Estimated by a model fitted to DFT

monoclinic HfO2, first-neighbour pair formed by a single K interstitial and an interstitial Ni atom / ML-estimated HSE06 (remark: shallow levels aren't counted) / E_C − ε(+3/+2) 3.56 eV